Estimates, from a fitted model

# ML-estimated coefficient of thermal conductivity [W/(m K)]; ML-estimated elastic modulus E [GPa]; ML-estimated hardness [HV]; ML-estimated volume per atom V₀ [Å^3]; ML-estimated shear modulus G [gigapascals]
ZnSnAs0.92P1.08 | 3.7 92 570 24 37
diantimony pentaselenide (Sb2Se5) | 1.0 28.8 74 28 12
Co0.01W0.99C | 110 649 3041 10.3 300
CeSbS2O | 0.9 75 268 21 30
ZrCa6O8 | 4.6 179 708 14.1 74
CdKAs (space group P4/nmm, No. 129) | 2.3 46.2 168 27 19
Cr2Nb9S6 | 4.4 208 714 16.2 80
Mg2Ge0.67Si0.33 | 3.9 106 538 22 47
KLaMo2O8 (space group C2/c, No. 15) | 2.6 71 342 14.7 27
Sn5P2Rh6 | 16 181 726 17.0 69
HfK2O3 | 2.4 71 321 17.6 27
LuLiSe2 | 2.7 71 218 22 29
Cs5MnBr7 | 0.55 17.1 39.8 41 6.8
Cu3AsO4 | 3.0 66 341 12.2 26
Zn0.67Be0.33Se | 5.5 89 238 21 35
Lu2Si2S7 | 2.4 70 364 22 26
Ca2.958Mn0.0027Co0.0003Fe0.099Al1.94Si3O12 | 7.2 263 1567 10.4 110
Eu0.97Sn0.03O (space group Pnma, No. 62) | 2.1 133 550 17.1 55
Sc0.4Zr0.6 | 14 86 196 24 33
HfBr3NF16 | 0.8 15.6 119 16.4 6.2
TiBaSO6 (space group P21/c, No. 14) | 2.3 91 420 13.9 35
HgIn4As4S | 2.2 63 251 27 25
LaITe3 | 1.1 38.6 149 36 15
AgYS2 (space group I-42d, No. 122) | 1.1 62 190 22 24